Neural-network predictions for possibly hypothetical materials (not simulated directly).

When the largely disordered LaMo–amorphous Al2O3 interface is calculated with ML-r²SCAN (remark: a learned potential made the glass; this method failed a lab check), the effective work function is 3.21 eV. When the crystalline Zr3TiN4–amorphous SiO2 interface is calculated with ML-r²SCAN (remark: a learned potential made the glass; this method failed a lab check), the effective work function is 3.20 eV. We ran ML-r²SCAN on the crystalline Ta3NbN4–amorphous Al2O3 interface (remark: a learned potential made the glass; this method failed a lab check) and found that its effective work function is 4.99 eV. We ran ML-r²SCAN on the PbSi–amorphous ZrO2 interface (remark: a learned potential made the glass; this method failed a lab check) and found that its effective work function is 4.15 eV. When the Sc3Mn–amorphous HfO2 interface is calculated with ML-r²SCAN (remark: a learned potential made the glass; this method failed a lab check), the effective work function is 3.33 eV. When crystalline Ti3Mo on amorphous HfO2 with 2 O/nm² between them is calculated with ML-r²SCAN (remark: a learned potential made the glass; this method failed a lab check), the effective work function is 3.63 eV. When crystalline NbCu on amorphous Al2O3 is calculated with ML-r²SCAN (remark: a learned potential made the glass; this method failed a lab check), the effective work function is 4.05 eV. When the Be3Ca–amorphous HfO2 interface is calculated with ML-r²SCAN (remark: a learned potential made the glass; this method failed a lab check), the effective work function is 3.25 eV. We ran ML-r²SCAN on the largely disordered BeZr–amorphous HfO2 interface (remark: a learned potential made the glass; this method failed a lab check) and found that its effective work function is 3.54 eV. We ran ML-r²SCAN on the crystalline Pt3Ta–amorphous SiO2 interface (remark: a learned potential made the glass; this method failed a lab check) and found that its effective work function is 4.79 eV. When the TiRh–amorphous HfO2 interface is calculated with ML-r²SCAN (remark: a learned potential made the glass; this method failed a lab check), the effective work function is 3.81 eV. When crystalline MoNb on amorphous Al2O3 is calculated with ML-r²SCAN (remark: a learned potential made the glass; this method failed a lab check), the effective work function is 4.11 eV. We ran ML-r²SCAN on the NbRu–amorphous SiO2 interface (remark: a learned potential made the glass; this method failed a lab check) and found that its effective work function is 4.10 eV. When the MgTi–amorphous Al2O3 interface, with 2 O/nm² at the interface is calculated with ML-r²SCAN (remark: a learned potential made the glass; this method failed a lab check), the effective work function is 3.42 eV. When PtZn on amorphous ZrO2 is calculated with ML-r²SCAN (remark: a learned potential made the glass; this method failed a lab check), the effective work function is 4.26 eV. When the crystalline Ti3Au–amorphous ZrO2 interface, with 2 O/nm² at the interface is calculated with ML-r²SCAN (remark: a learned potential made the glass; this method failed a lab check), the effective work function is 3.65 eV. When the V3Al–amorphous ZrO2 interface is calculated with ML-r²SCAN (remark: a learned potential made the glass; this method failed a lab check), the effective work function is 3.90 eV. We ran ML-r²SCAN on the crystalline TiC–amorphous SiO2 interface (remark: a learned potential made the glass; this method failed a lab check) and found that its effective work function is 4.65 eV. When the V3Cu–amorphous Al2O3 interface is calculated with ML-r²SCAN (remark: a learned potential made the glass; this method failed a lab check), the effective work function is 3.95 eV. We ran ML-r²SCAN on the largely disordered HfSr–amorphous ZrO2 interface (remark: a learned potential made the glass; this method failed a lab check) and found that its effective work function is 3.51 eV. We ran ML-r²SCAN on the crystalline Co3Cu–amorphous ZrO2 interface (remark: a learned potential made the glass; this method failed a lab check) and found that its effective work function is 4.38 eV. When the Cd3Ni–amorphous HfO2 interface is calculated with ML-r²SCAN (remark: a learned potential made the glass; this method failed a lab check), the effective work function is 3.82 eV. When the Cr3Ti–amorphous Al2O3 interface, with 2 O/nm² at the interface is calculated with ML-r²SCAN (remark: a learned potential made the glass; this method failed a lab check), the effective work function is 3.95 eV. We ran ML-r²SCAN on the crystalline Hf3WN4–amorphous Al2O3 interface (remark: a learned potential made the glass; this method failed a lab check) and found that its effective work function is 4.87 eV. When the W3Sn–amorphous ZrO2 interface is calculated with ML-r²SCAN (remark: a learned potential made the glass; this method failed a lab check), the effective work function is 4.30 eV. When Bi3Ru on amorphous SiO2 is calculated with ML-r²SCAN (remark: a learned potential made the glass; this method failed a lab check), the effective work function is 3.96 eV. We ran ML-r²SCAN on crystalline Sc3Zr on amorphous ZrO2 with 7 O/nm² between them (remark: a learned potential made the glass; this method failed a lab check) and found that its effective work function is 3.44 eV. We ran ML-r²SCAN on the SnSi3–amorphous Al2O3 interface (remark: a learned potential made the glass; this method failed a lab check) and found that its effective work function is 4.12 eV. When the Ag3W–amorphous HfO2 interface is calculated with ML-r²SCAN (remark: a learned potential made the glass; this method failed a lab check), the effective work function is 3.99 eV. We ran ML-r²SCAN on the largely disordered TiPb–amorphous ZrO2 interface (remark: a learned potential made the glass; this method failed a lab check) and found that its effective work function is 3.75 eV. When the largely disordered CaZr–amorphous Al2O3 interface is calculated with ML-r²SCAN (remark: a learned potential made the glass; this method failed a lab check), the effective work function is 3.23 eV. We ran ML-r²SCAN on the largely disordered PbTa–amorphous ZrO2 interface (remark: a learned potential made the glass; this method failed a lab check) and found that its effective work function is 3.93 eV.